Machine-learning estimates, not calculations

{"compound": "zinc-blende CdTe", "system": "interstitial Au atom, q = +1", "method": "ML-r2SCAN", "hopping barrier for long-range diffusion [eV]": 0.48}
{"compound": "TiSi2", "space_group": "Fddd", "system": "vacancy-mediated As diffusion, C54, on Ti's site, paired with a vacancy of Ti", "method": "ML-r2SCAN", "rate-limiting migration barrier [eV]": 3.69}
{"compound": "zinc-blende InP", "system": "Ti at a site normally held by In next to substitutional Li on the In site", "method": "estimated HSE06", "binding energy, neutral complex from neutral partners [eV]": 1.32}
{"compound": "diamond cubic Si", "system": "Ni atom at an interstitial site beside S on the Si site", "method": "ML-estimated HSE06", "binding energy of the pair in charge state +1 [eV]": 0.2}
{"compound": "3C-SiC", "system": "Ag in place of one Si atom paired with O in place of one C atom", "method": "ML-estimated HSE06", "remark": "shallow levels aren't counted", "0/-1 level relative to the VBM [eV]": 1.26}
{"compound": "zinc-blende ZnTe", "system": "Y at a site normally held by Zn next to an interstitial H atom", "method": "ML-HSE06", "remark": "shallow levels aren't counted", "transition level above valence band (+2/0) [eV]": 0.73}
{"compound": "ZrSiO4", "space_group": "I41/amd", "system": "K on Zr's site next to a vacancy of O", "method": "estimated HSE06", "remark": "shallow levels aren't counted", "thermodynamic charge transition level (-1/-3) from the valence band [eV]": 4.62}
{"compound": "alpha-quartz SiO2", "space_group": "P3221", "system": "Nb_Si-S_O pair", "method": "estimated HSE06", "charge-conserving binding energy for Nb_Si(+1) + S_O(0) → Nb_Si–S_O(+1) [eV]": 0.5}